* amorphous Te54Ba44Ga2 oxide: ML-r²SCAN+rVV10 (remark: a learned potential made the glass) energy of formation from the elements -1.98 eV per atom
* a-ITZO (In:Zn:Sn = 53:28:19): ML-r²SCAN+rVV10 (remark: a learned potential made the glass) energy of formation from the elements -1.72 eV per atom
* amorphous B52Au24K18Al6 oxide: ML-r²SCAN+rVV10 (remark: a learned potential made the glass) energy of formation from the elements -2.13 eV per atom
* amorphous lanthanum-antimony-tellurium-selenium (12 at.% La, 37 at.% Sb, 13 at.% Te and 38 at.% Se): ML-r²SCAN+rVV10 (remark: a learned potential made the glass) energy of formation from the elements -0.47 eV per atom
* a-Zn-Ge-Sn-O (cation ratio Zn:Ge:Sn = 57:32:11): ML-r²SCAN+rVV10 (remark: a learned potential made the glass) energy of formation from the elements -1.67 eV per atom
* nickel-tungsten-silicon metallic glass (72 at.% Ni, 19 at.% W and 9 at.% Si): ML-r2SCAN (remark: a learned potential made the glass) energy of formation from the elements -0.01 eV per atom
* amorphous scandium-nitrogen (59 at.% Sc and 41 at.% N, density 2.800 g/cm³): ML-r²SCAN+rVV10 (remark: a learned potential made the glass) energy of formation from the elements -1.47 eV per atom
* a-Si-Al-Li-B-O (cation ratio Si:Al:Li:B = 64:22:8:6): ML-r²SCAN+rVV10 (remark: a learned potential made the glass) energy of formation from the elements -2.96 eV per atom
* amorphous Al59Ni32Si9 oxynitride with 50% N: ML-r²SCAN+rVV10 (remark: a learned potential made the glass) energy of formation from the elements -1.86 eV per atom
* a-ITZO (Sn:Zn:In = 50:30:20): ML-r²SCAN+rVV10 (remark: a learned potential made the glass) energy of formation from the elements -1.72 eV per atom
* a-(In₀.₃₈Ga₀.₃₄B₀.₂₈)₂O₃: ML-r²SCAN+rVV10 (remark: a learned potential made the glass) energy of formation from the elements -2.07 eV per atom
* a-Zn-Zr-O (cation ratio Zn:Zr = 51:49): ML-r²SCAN+rVV10 (remark: a learned potential made the glass) energy of formation from the elements -2.80 eV per atom